Properties predicted by machine learning for known or invented materials (not simulated directly):

Crystal & Symmetry & Case & Theory & Remark & (+1/0) level relative to the valence band maximum [eV] \\
\hline
Bi2Se2S & R3m & F on Se's site & ML-r2SCAN+rVV10 with HSE06 band edges & further charges may be stable & 1.1 \\
Ge2SeS & P21/m & I on S's site & ML-HSE06 & further charges may be stable & 1.4 \\
ZnHg3S4 & P-43m & Sn on Zn's site & ML-HSE06 & further charges may be stable & 1.0 \\
Ba4CaTiNb2O12 & P63mc & Ca on Ba's site & ML-HSE06 & further charges may be stable & 0.7 \\
Na2ZnV2O7 & P-421m & O vacancy & ML-r2SCAN with HSE06 band edges & further charges may be stable & 3.7 \\
Lu4Hf3O12 & P-1 & substitutional niobium impurity at the hafnium site & ML-HSE06 & further charges may be stable & 3.9 \\
BaMo4O8(PO4)2 & I-42m & substitutional nitrogen impurity at the oxygen site & ML-r2SCAN with HSE06 band edges & further charges may be stable & 0.7 \\
ordered Cd0.125Zn0.875Se & F-43m & substitutional hafnium impurity at the zinc site & ML-HSE06 & further charges may be stable & 2.1 \\
CaMgP2O7 & P-1 & F on O's site & ML-r2SCAN with HSE06 band edges & further charges may be stable & 4.7 \\
BaPt2P3 & P21/c & hydrogen interstitial defect & ML-HSE06 & further charges may be stable & 0.4 \\
Tl2Cr2US6 & C2/m & antisite sulfur on the chromium sublattice & ML-r2SCAN with HSE06 band edges & further charges may be stable & 0.4 \\
CsCuHfSe3 & P21/m & antisite selenium on the hafnium sublattice & ML-r2SCAN with HSE06 band edges & further charges may be stable & 0.1 \\
RbCuMnS2 & I-4m2 & sulfur vacancy defect & ML-HSE06 & further charges may be stable & 0.8 \\
ordered W0.5Mo0.5Se2 & Cmm2 & substitutional bromine impurity at the selenium site & ML-r2SCAN+rVV10 with HSE06 band edges & further charges may be stable & 1.1 \\
dilithium cyanamide & I4/mmm & copper interstitial defect & ML-r2SCAN with HSE06 band edges & further charges may be stable & 2.8 \\
Mg2Rh2O5 & Cmcm & Co on Rh's site & ML-r2SCAN with HSE06 band edges & further charges may be stable & 0.7 \\
RuTe2 & Pnnm & F on Te's site & ML-HSE06 & further charges may be stable & 0.1 \\
magnesium germanium nitride & Pna21 & nitrogen vacancy defect & ML-r2SCAN with HSE06 band edges & further charges may be stable & 2.8 \\
bismuth disulfide & P21 & sulfur self-interstitial & ML-r2SCAN with HSE06 band edges & further charges may be stable & 0.5 \\
silver metagermanate & P212121 & substitutional antimony impurity at the germanium site & ML-HSE06 & further charges may be stable & 1.2 \\
o-hafnium(IV) oxide & Pca21 & substitutional niobium impurity at the hafnium site & ML-PBE0 & further charges may be stable & 3.8 \\
CsTaB2O6 & Pmn21 & Si on B's site & ML-DD-RSH-CAM & further charges may be stable & 4.6 \\
ScInF4 & C2/c & fluorine vacancy defect & ML-r2SCAN with HSE06 band edges & further charges may be stable & 2.0 \\
Ca2Ge & Pnma & interstitial Ge & ML-DD-RSH-CAM & further charges may be stable & 0.2 \\
CuNiSbS3 & P212121 & substitutional germanium impurity at the nickel site & ML-HSE06 & further charges may be stable & 0.5 \\
Sr3Fe2O6 & I4/mmm & Fe on Sr's site & ML-HSE06 & further charges may be stable & 1.6 \\
Mg2In3CrS8 & R-3m & S on Cr's site & ML-HSE06 & further charges may be stable & 1.1 \\
Lu11O15N & P1 & nitrogen vacancy defect & ML-HSE06 & further charges may be stable & 4.0 \\
MgBeSn2As4 & I-4 & substitutional oxygen impurity at the arsenic site & ML-HSE06 & further charges may be stable & 0.2 \\
SrMg2As2 & P-3m1 & substitutional molybdenum impurity at the arsenic site & ML-HSE06 & further charges may be stable & 0.5 \\
double perovskite Ba2TmNbO6 & - & substitutional bromine impurity at the oxygen site & ML-r2SCAN with HSE06 band edges & further charges may be stable; 4f levels left out & 4.0 \\
Ni2Sn2Te3O3 & I-4 & Pm on Ni's site & ML-r2SCAN with HSE06 band edges & further charges may be stable; 4f levels left out & 0.7 \\